According to ML-r2SCAN with HSE06 band edges, Si on Hg's site in Ag4HgSi2Se7 in Cc (in the growth that favours it most) (remark: further charges may be stable) has a defect formation energy E^f for a mid-gap Fermi level of 1.1 eV.